Values estimated by a neural network for materials that may not exist (not simulated directly).

formula  symmetry  case  functional  remark  result
(013)-oriented Ca2 K3 O6 Sb1 surface  Fddd  from the bulk band edges  ML-r²SCAN  -  ionization potential 4.18 eV
(211)-oriented cubic Laves phase GdIr2 surface  -  -  ML-r²SCAN  -  specific surface energy 2.13 J/m²
Ru on CdTe(110)  -  -  ML-r²SCAN  -  energy per unit interface area 1.66 J/m²
amorphous Ta0.6Be0.4O1.63N0.18/GaN interface  -  -  ML-r²SCAN with hybrid band edges  a learned potential made the glass; this method failed a lab check  conduction-band offset ΔEc (Ta0.6Be0.4O1.63N0.18 minus GaN) 1.26 eV
GaP(100) covered by NbGe2  -  -  ML-r²SCAN with HSE06 band edges  this method failed a lab check  Schottky barrier height for electrons 1.18 eV
monolayer antimonene on Ru(10-10)  -  -  ML-r²SCAN+rVV10  -  rigid work of separation 3.65 J/m²
(11-23)-oriented Ca2 O16 Zr7 surface  R-3  -  ML-r²SCAN+rVV10  -  ionization potential 6.71 eV
Mg3 Na2 Ni2 O8 P1  P-1  -  ML-r²SCAN+U  -  K0 117 GPa
hexagonal MoTe2(0001) grown on K2Se(110)  -  -  ML-r²SCAN+rVV10 with HSE06 band edges  -  valence-band offset (MoTe2 minus K2Se) 0.09 eV
PrThCo2Rh2  F-43m  -  ML-r²SCAN  -  ωp 2.69 eV
amorphous B77C16N7 at 2.386 g/cm³  -  -  ML-r²SCAN+rVV10  a learned potential made the glass  energy of formation ΔEf 0.12 eV per atom
Ag5 Cl16 K5 Na6  Pmn2_1  -  ML-r²SCAN+rVV10  -  formation energy from the elements -1.71 eV per atom
P-62m Pt2Ge(10-10) on R-3m KLuS2(0001)  -  -  ML-r²SCAN+rVV10  this method failed a lab check  interfacial work of separation 0.52 J/m²
In0.875Ga0.125As/In0.3125Ga0.6875As on GaAs(001)  -  -  ML-HSE06 with spin–orbit coupling  this method failed a lab check  conduction-band offset (In0.3125Ga0.6875As minus In0.875Ga0.125As) 0.29 eV
PbTiO3/YScxLu1−xO3 (x = 0.5) heterojunction, strained to KNbO3 (001)  -  -  an ML model of a dielectric-dependent hybrid with spin–orbit coupling  this method failed a lab check  valence-band offset (PbTiO3 minus YSc0.5Lu0.5O3) 0.83 eV
Mg7 Ni12 O32 V1  P1  -  ML-r²SCAN+U  -  K0 141 GPa